Estimates for ideal, clean interfaces

Task: estimate the ML-estimated r²SCAN+rVV10 result for P42/n Zr3Ge(100) on Fm-3m Pt(100).
Answer: work per unit area to separate the interface into two free surfaces 5.62 J/m2

Task: estimate the ML-estimated r²SCAN+rVV10 result for Fd-3m YRh2(100) on P63/mmc WS2(0001) (remark: this method failed a lab check: work of separation).
Answer: work per unit area to separate the interface into two free surfaces 1.32 J/m2

Q: What does ML-estimated r²SCAN+rVV10 give for an orthorhombic Au2O3(010)/tetragonal Ba3SiO5(110) stack?
A: The work per unit area to separate the interface into two free surfaces is 2.3 J/m2.

Task: estimate the ML-estimated r²SCAN+rVV10 result for a hexagonal TaSi2(10-10)/L12 NbIr3(100) stack.
Answer: work per unit area to separate the interface into two free surfaces 5.05 J/m2

Task: estimate the ML-estimated r²SCAN+rVV10 result for P6/mmm SrAg5(10-10) on I-42d MgGeP2(001) (remark: this method failed a lab check: work of separation).
Answer: work per unit area to separate the interface into two free surfaces 1.71 J/m2

Task: estimate the ML-estimated r²SCAN+rVV10 result for a cubic VN(100)/cubic YPd3(110) stack.
Answer: work per unit area to separate the interface into two free surfaces 2.26 J/m2

Q: What does ML-estimated r²SCAN+rVV10 give for an orthorhombic Ta5B6(010)/rutile RuO2(110) stack?
A: The work per unit area to separate the interface into two free surfaces is 3.57 J/m2.

Q: What does ML-estimated r²SCAN+rVV10 give for a fcc Cu(110)/WC-type MoP(0001) stack?
A: The work per unit area to separate the interface into two free surfaces is 3.88 J/m2.

Q: What does ML-estimated r²SCAN+rVV10 give for P63/mmc Re(10-11) on P6/mmm HfB2(0001)?
A: The work per unit area to separate the interface into two free surfaces is 6.08 J/m2.

Q: What does ML-estimated r²SCAN+rVV10 give for a cubic YZn(100)/cubic LaSn3(110) stack?
A: The work per unit area to separate the interface into two free surfaces is 2.42 J/m2.

Q: What does ML-estimated r²SCAN+rVV10 give for a tetragonal MgSiAs2(001)/cubic ZnSe(100) stack?
A: The work per unit area to separate the interface into two free surfaces is 2.22 J/m2.

Task: estimate the ML-estimated r²SCAN+rVV10 result for a rhombohedral RbTmS2(0001)/trigonal SrMg2Sb2(0001) stack.
Answer: work per unit area to separate the interface into two free surfaces 0.22 J/m2

Task: estimate the ML-estimated r²SCAN+rVV10 result for Fm-3m Pt(100) on R-3m Ba3P2O8(0001) (remark: this method failed a lab check: work of separation).
Answer: work per unit area to separate the interface into two free surfaces 0.53 J/m2

Q: What does ML-estimated r²SCAN+rVV10 give for a tetragonal Sn(110)/bcc Cr(100) stack?
A: The work per unit area to separate the interface into two free surfaces is 2.38 J/m2.

Q: What does ML-estimated r²SCAN+rVV10 give for a hexagonal Pd2Si(10-10)/hcp Os(0001) stack?
A: The work per unit area to separate the interface into two free surfaces is 4.05 J/m2.

Q: What does ML-estimated r²SCAN+rVV10 give for P4/mmm NbRu(110) on P63/mmc Hf3Al3C5(0001)?
A: The work per unit area to separate the interface into two free surfaces is 3.64 J/m2.